Estimates, from a fitted model

# ML-estimated zero-frequency dielectric constant; ML-estimated room-temperature thermal conductivity [W/(cm K)]
Eu2Ge2O7: 11.7 0.0437
NbTiHoO$_{6}$: 25.6 0.0214
NF$_{5}$: 2.96 0.0150
ZrSrSi$_{3}$O$_{9}$: 8.0 0.0252
Sn2Dy2S7 (Fd-3m): 20.5 0.0098
NaMn2LuO6: 24.6 0.0272
Na$_{2}$S$_{4}$O$_{9}$: 6.1 0.0217
GaAs$_{2}$: 16.0 0.054
As₂CuFeO₇: 10.0 0.0355
Bi2Cu3S6O18: 10.8 0.0139
Mo$_{2}$GdF$_{11}$: 5.9 0.0182
orthorhombic Ge$_{3}$CO$_{8}$ (Pbcn, orthorhombic): 7.6 0.056
Pr$_{0.74}$La$_{0.26}$VO$_{4}$: 13.2 0.0376
TaEuBa$_{2}$O$_{6}$: 36.1 0.0305
Sr$_{2}$H$_{8}$IrS$_{8}$: 8.7 0.0105
Ag$_{3}$Mn$_{6}$Sr$_{3}$N$_{7}$: 20.0 0.0345
ZnY$_{4}$Si$_{2}$O$_{11}$: 11.6 0.0281
tetragonal TiNdLiTe$_{4}$ (P4/nmm, tetragonal): 24.0 0.0070
orthorhombic elemental fluorine (Cmce, orthorhombic): 2.69 0.0234
Sr2NdNbO6: 30.7 0.0182
CGeO$_{4}$: 5.1 0.077
Yb$_{4}$AsReO$_{8}$: 16.3 0.0220
Ta$_{2}$SnMgS$_{8}$: 24.8 0.0185
Lu2Cr2H6C2S13: 8.1 0.0158